ML estimates for possibly hypothetical materials (not first-principles results):

ML-r2SCAN meta-GGA gives Be9Ir7 in I-4 a ħω_p of 4.58 eV.
ML-r2SCAN meta-GGA gives sodium titanium selenide (NaTi2Se3) in P6_3/mmc a plasma energy ħω_p (r2SCAN) of 1.36 eV.
ML-r2SCAN meta-GGA predicts that Sc3Nb7Ni20B8 in Fm-3m has a ħω_p of 2.00 eV.
ML-r2SCAN meta-GGA gives intermetallic Mg3Zn9Ga2 in Immm a ħω_p of 6.63 eV.
ML-r2SCAN meta-GGA predicts that intermetallic Ba2Sr3Ca7 in P2/m has a ħω_p of 1.66 eV.
ML-r2SCAN meta-GGA gives BaZr21Fe14Sn3Ir8 in Pbam a ħω_p of 2.00 eV.
ML-r2SCAN meta-GGA predicts that CaRhSn in Pnma has a ħω_p of 3.81 eV.
ML-r2SCAN+rVV10 predicts that intermetallic Y5Sn3 in P6_3/mcm has a ħω_p of 1.64 eV.